crystal; space group; theory; incompressibility [GPa]
ReRu3Si4; R3; ML-GGA-PBEsol; 238
Ti₆Sn₂P; P6̄2m, No. 189; ML-r²SCAN; 127
Ba₁₂Pt₅Ag; C2/m, No. 12; ML-r2SCAN+rVV10; 14.1
Ca4Ni7Ga6; Im-3m; ML-r²SCAN; 87